According to ML-r²SCAN, Rb₆NaTiSe₃F₂₂ (space group #2) has a 33 component of the elastic stiffness tensor in Voigt notation of 39 GPa. According to ML-r²SCAN+rVV10, K₂TlInTe₄ (space group #121) has an estimated ∂E_g/∂(ln V) of 1.39 eV. At the ML-r²SCAN level, Mg₂B₂PdF₁₂ (space group #140) shows a normal-incidence reflectivity from ε_∞ of 0.0355. According to ML-r²SCAN, KNaCd₂Si₂Ag₂Se₈ (space group #2) has a mass-specific isochoric heat capacity at 298 K of 0.317 J/(g K). According to ML-r²SCAN, Ca3Pd2In3Ge (space group P-62m) has an unscreened Drude plasma energy of 3.79 eV. According to ML-r²SCAN+rVV10, Ag2GaAlTe4 (space group I-4) has a bulk modulus of 50 GPa. According to ML-r²SCAN, Lu₄Pd₇Ga₆ (space group #229) has a −Re(ε)/Im(ε) at a wavelength of 633 nm of 0.43. According to ML-r²SCAN, Hf₃Au (space group #223) has an abs. cross section per particle volume (small sphere in water, 700–1350 nm) of 3.38 μm²/μm³. According to ML-r²SCAN+rVV10, AgAlMgSiSe₄ (space group #82) has a mean atomic volume of 24.8 Å³ per atom. At the ML-r²SCAN level, Sr₄CaP (space group #15) shows an optical reflectivity R at 650 nm of 44.9 %. According to ML-r²SCAN, MgSr₂Ag₂ (space group #127) has an ε_2 at 3 eV excluding the intraband (Drude) term of 3.58. At the ML-r²SCAN level, Fe₁₄RhSi (space group #123) shows a net magnetic moment μ of 2.326 Bohr magnetons per atom. According to ML-r²SCAN, Ca₂InGa₃Mo₂Pt₂ (space group #119) has a smallest intraband plasma frequency of 1.73 eV. At the ML-r²SCAN+rVV10 level, Cu₂CdSiSe₂S₂ (space group #62) shows a highest long-wavelength LO phonon frequency ω_LO of 515 cm^-1. According to ML-r²SCAN+rVV10, Ca12Mn8Ge5Bi6Sb4 (space group R-3m) has an ε_2 at 1.5 eV excluding the intraband (Drude) term of 10.4. According to ML-r²SCAN+rVV10 and r²SCAN, Bi₂SeS₂ (space group #109) has a largest thin-film piezoelectric coefficient e_31,f of 0.62 C/m2.